Estimates for ideal, clean interfaces

{"formula": "cubic TiN(100) grown on cubic CuAu3(100)", "xc": "estimated r²SCAN+rVV10", "W_sep [J m-2]": 1.7}
{"formula": "Im-3m Li(110) on Pm-3m Sr3SnO(100)", "xc": "estimated r²SCAN+rVV10", "W_sep [J m-2]": 1.18}
{"formula": "corundum-type In2O3(01−12)/Li(110) interface", "xc": "estimated r²SCAN+rVV10", "remark": "this method failed a lab check: a work of adhesion's change between two substrates", "W_sep [J m-2]": 2.32}
{"formula": "rhombohedral NiS(02-21) grown on orthorhombic LaInO3(001)", "xc": "estimated r²SCAN+rVV10", "remark": "this method failed a lab check: work of separation", "W_sep [J m-2]": 1.19}
{"formula": "cubic Li(110) grown on cubic Pb(100)", "xc": "estimated r²SCAN+rVV10", "W_sep [J m-2]": 1.19}
{"formula": "hexagonal Zr5Si3(0001) grown on tetragonal MnPd(110)", "xc": "estimated r²SCAN+rVV10", "W_sep [J m-2]": 3.23}
{"formula": "Nb2C(01−12)/CuAu(101) interface", "xc": "estimated r²SCAN+rVV10", "remark": "this method has passed no lab check, and failed one on pairs that react", "W_sep [J m-2]": 3.07}
{"formula": "cubic ZrRh3(100) grown on hexagonal Hf3Al3C5(0001)", "xc": "estimated r²SCAN+rVV10", "W_sep [J m-2]": 4.66}